Output of a DFT surrogate.

When a neutral Ga vacancy defect (v(Ga)) in InGaSe3 in Cm, monoclinic (Ga-rich) is calculated with ML-r2SCAN+rVV10, the formation enthalpy is 3.17 eV.

When the (1-10) surface of Fe13Pb2 in P-1 is calculated with ML-PBEsol, the WF is 4.32 eV.

When the (010) facet of barium diselenite in P2_1/c, monoclinic (from the bulk band edges) is calculated with ML-HSE06, the IP is 7.25 eV.

We ran ML-r2SCAN+D3 on a-Ga0.1Si0.25Se0.15S0.5 (remark: a learned potential made the glass) and found that its predicted Eg (without band tails) is 2.49 eV.

When a-Si-C-H (19 at.% C and 18 at.% H, balance Si, ρ = 2.053 g/cm³) is calculated with ML-r2SCAN+rVV10 (remark: a learned potential made the glass), the Young's modulus is 92 GPa.

We ran ML-r2SCAN+rVV10 with HSE06 band edges on monolayer MoTe2 on Pb(111) (remark: this method failed a lab check) and found that its Schottky barrier height for electrons is 0.44 eV.

When V3Sn/InAlAs2(110) is calculated with ML-r2SCAN, the areal energy density of the interface is 0.82 J/m2.

We ran ML-r2SCAN+rVV10 on a-Sn0.07Si0.56Te0.37 (remark: a learned potential made the glass) and found that its Young's modulus is 40.8 GPa.